Estimates for ideal, clean interfaces

In(101) on Ta2Si(101) (CuAl2 structure) / ML-estimated r2SCAN+rVV10 (remark: this method has passed no lab check, and failed one on pairs that react) / work of separation: 2.3 J/m^2
ThN(100)/Rb2PtCl6(100) interface / ML-estimated r2SCAN+rVV10 (remark: this method failed a lab check: work of separation) / work of separation: 0.7 J/m^2
LaPd3(100)/TiC(100) interface / ML-estimated r2SCAN+rVV10 / work of separation: 3.1 J/m^2
Nb(110)/NaInS2(10-11) interface / ML-estimated r2SCAN+rVV10 (remark: this method failed a lab check: work of separation) / work of separation: 2.3 J/m^2
MoSe2(0001)/BiInO3(100) interface / ML-estimated r2SCAN+rVV10 / work of separation: 0.4 J/m^2
La(001) on Sn-ended Zr2SnC(0001) / ML-estimated r2SCAN+rVV10 (remark: this method has passed no lab check, and failed one on pairs that react) / work of separation: 2.7 J/m^2
Zr(10-11)/HfSe2(0001) interface / ML-estimated r2SCAN+rVV10 (remark: this method failed a lab check: work of separation) / work of separation: 1.8 J/m^2
Nb(110) on Si-ended W5Si3(110) / ML-estimated r2SCAN+rVV10 (remark: this method has passed no lab check, and failed one on pairs that react) / work of separation: 4.2 J/m^2
AlP(100)/NaHoS2(10-14) interface / ML-estimated r2SCAN+rVV10 / work of separation: 1.1 J/m^2
ThGe(100)/Ta3B2(111) interface / ML-estimated r2SCAN+rVV10 / work of separation: 3.2 J/m^2
I-42m Cu2HgGeS4(001) on Cmc21 Ca3Ti2O7(100) / ML-estimated r2SCAN+rVV10 / work of separation: 0.9 J/m^2
rhombohedral LaAlO3(10-14)/RbErO2(10-14) interface / ML-estimated r2SCAN+rVV10 / work of separation: 1.1 J/m^2
Pm-3m TmTl(111) on I4/mmm ZrH2(101) / ML-estimated r2SCAN+rVV10 / work of separation: 1.8 J/m^2
cubic HfO2(111)/AlN(0001)B interface / ML-estimated r2SCAN+rVV10 / work of separation: 3.1 J/m^2
Co2MnSi(110)/YSi(001) interface / ML-estimated r2SCAN+rVV10 / work of separation: 2.7 J/m^2
RbTmS2(0001)/ZnWO4(110) interface / ML-estimated r2SCAN+rVV10 / work of separation: 0.5 J/m^2
Tm(10-11)/MnAl(001) interface / ML-estimated r2SCAN+rVV10 / work of separation: 3 J/m^2
In(001)/RbCaF3(100) interface / ML-estimated r2SCAN+rVV10 (remark: this method failed a lab check: work of separation) / work of separation: 0.3 J/m^2
I4/mmm ZrAl3(001) on Fd-3m Ge(100) / ML-estimated r2SCAN+rVV10 (remark: this method failed a lab check: work of separation) / work of separation: 2.7 J/m^2
Pm-3m FeRh(111) on P63/mmc ScTe(10-13) / ML-estimated r2SCAN+rVV10 / work of separation: 2.9 J/m^2
NbRh3(111)/ZrB12(111) interface / ML-estimated r2SCAN+rVV10 / work of separation: 5.9 J/m^2
Pm-3m NbRh3(100) on F-43m AlSb(100) / ML-estimated r2SCAN+rVV10 (remark: this method failed a lab check: work of separation) / work of separation: 3.4 J/m^2
PdCoO2(0001)/MoB2(10-14) interface / ML-estimated r2SCAN+rVV10 / work of separation: 4.5 J/m^2
WC(11-20)/hexagonal CuAlO2(11-20) interface / ML-estimated r2SCAN+rVV10 (remark: this method failed a lab check: work of separation) / work of separation: 2.5 J/m^2